# Properties predicted by machine learning

formula, space group, system, theory, E_surf [J m⁻²]
Mo2Si2O7, P21/c, (0 1 0)-oriented surface, ML-r2SCAN+U, 1.33
V2Ga3Ge2, R3m, (11-20)-oriented surface, ML-r2SCAN, 1.23
Ag2AlSbS4, P1, (0 1 -1)-oriented surface, ML-r2SCAN, 0.30
Mg4Cu2Zn3, C2/m, (1 1 1)-oriented surface, ML-r2SCAN, 0.98